Zn2Sb2S(112) [I-4m2, No. 119] was studied in ML-r2SCAN, where its ionization potential equals 4.9 eV. Sc2Ag3YS6(10-1) [C2/m, No. 12] was studied in ML-r2SCAN+rVV10, where its ionization potential equals 5.7 eV. The (110) surface of Cs3Zr2RuCl3O18 [Pm-3m] was studied in ML-r2SCAN+U, where its ionization potential equals 6.2 eV. Pb3SeS2(112) [I4/mmm, No. 139] was studied in ML-r2SCAN, where its ionization potential equals 4.6 eV. Within ML-r2SCAN, the (010) surface of K2RuO4 [Pnma] is found to have an ionization potential of 4.4 eV. Ga2Ni6O9(2-1-12) [P-31m, No. 162] was studied in ML-r2SCAN, where its ionization potential equals 5.1 eV. InLiSi2O6(010) [C2/c, No. 15] was studied in ML-r2SCAN+rVV10, where its ionization potential equals 7.4 eV. InMg2AgS4(110) [Pmn2_1, No. 31] was studied in ML-r2SCAN, where its ionization potential equals 6.2 eV. Within ML-r2SCAN, a (100) slab of lithium aluminum sulfate (LiAl(SO4)2) [C2/m, No. 12] is found to have an ionization potential of 8.7 eV. GaInSbAs(-111) [P1, No. 1] was studied in ML-r2SCAN+rVV10, where its ionization potential equals 4.9 eV. A (20-21) slab of barium metavanadate (BaV2O6) [P-3, No. 147] was studied in ML-r2SCAN, where its ionization potential equals 7.3 eV. Within ML-r2SCAN, SnZrO3(001) [Pnma, No. 62] is found to have an ionization potential of 5.3 eV. Within ML-r2SCAN+rVV10, NpH2Br(0001) [R-3m, No. 166] is found to have an ionization potential of 4.9 eV. A (100) slab of silver yttrium molybdate (YAgMo2O8) [P4/nnc, No. 126] was studied in ML-r2SCAN, where its ionization potential equals 7.3 eV. Within ML-r2SCAN+rVV10, the (010) surface of BaGeO2(SO4) [P-1] is found to have an ionization potential of 7.1 eV. Within ML-r2SCAN, ZnNbTaO6(001) [P2_12_12_1, No. 19] is found to have an ionization potential of 7.8 eV. Within ML-r2SCAN, CuZnNaGeTe4(010) [Pc, No. 7] is found to have an ionization potential of 4.8 eV. BeKSb(11-24) [P6_3/mmc, No. 194] was studied in ML-r2SCAN, where its ionization potential equals 3.8 eV. In2BaSe4(100) [I422, No. 97] was studied in ML-r2SCAN+rVV10, where its ionization potential equals 6.1 eV. Within ML-r2SCAN, the (102) surface of ZnCN2 [I-42d] is found to have an ionization potential of 6.0 eV. Within ML-r2SCAN+rVV10, the (100) surface of Cs2Li2Ti3Ge4Se12 [P1] is found to have an ionization potential of 4.4 eV. Within ML-r2SCAN, a (0001) slab of actinium triiodide (AcI3) [P6_3/mmc, No. 194] is found to have an ionization potential of 6.6 eV. HfAgAsSe4(100) [P4_122, No. 91] was studied in ML-r2SCAN, where its ionization potential equals 5.5 eV. K4O5S(10-1) [P2_1/m, No. 11] was studied in ML-r2SCAN+rVV10, where its ionization potential equals 2.8 eV.